Estimates for ideal, clean interfaces

crystal & functional & remark & work of separation [J/m²] \\
\hline
BaO2(001) (I4/mmm) covered by SrCeN2(10-14) (R-3m) & estimated r2SCAN+rVV10 & - & 1.42 \\
interface between Mg(0001) and C(110) (diamond structure) & estimated r2SCAN+rVV10 & this method failed its lab check & 2.89 \\
P63/mmc Mg(0001) on F-43m GaAs(110) & estimated r2SCAN+rVV10 & this method failed a lab check: work of separation & 1.11 \\
C(100) (Fd-3m) covered by Th(100) (Fm-3m) & estimated r2SCAN+rVV10 & this method failed a lab check: work of separation & 4.6 \\
Cu2O(110) (Pn-3m) covered by GeTe(100) (Fm-3m) & estimated r2SCAN+rVV10 & - & 1.23 \\
Nb4AlC3(0001) (P63/mmc) covered by Hf2Si(001) (I4/mcm) & estimated r2SCAN+rVV10 & - & 4.08 \\
Fe3Al(100) (Fm-3m) covered by Ni3Sn4(100) (C2/m) & estimated r2SCAN+rVV10 & - & 3.88 \\
PdCoO2(01-12) (R-3m) covered by YGa2(11-20) (P6/mmm) & estimated r2SCAN+rVV10 & - & 2.53 \\
RbHoS2(10-11) (R-3m) covered by La2BiO2(101) (I4/mmm) & estimated r2SCAN+rVV10 & this method failed a lab check: work of separation & 1.05 \\
Co(10-10) (P63/mmc) covered by CoSn2(101) (I4/mcm) & estimated r2SCAN+rVV10 & - & 2.81 \\
BiOCl(001) (P4/nmm) covered by ZrB2(0001) (P6/mmm) & estimated r2SCAN+rVV10 & this method failed a lab check: work of separation & 1.61 \\
BaGeF6(10-10) (R-3m) covered by CdSe(11-20) (P63mc) & estimated r2SCAN+rVV10 & - & 0.31 \\
Pm-3m SrHg(100) on Pmc21 AlInN2(010) [wurtzite (10-10)] & estimated r2SCAN+rVV10 & this method failed a lab check: work of separation & 1.92 \\
Ag2BaSnSe4(001) (I222) covered by Cu(110) (Fm-3m) & estimated r2SCAN+rVV10 & this method failed a lab check: work of separation & 1.56 \\
SrTiN2(001) (P4/nmm) covered by CaS(100) (Fm-3m) & estimated r2SCAN+rVV10 & - & 1.31 \\
Pnma Ni2Si(001) on I4/mmm TiAl3(001) & estimated r2SCAN+rVV10 & - & 4.01 \\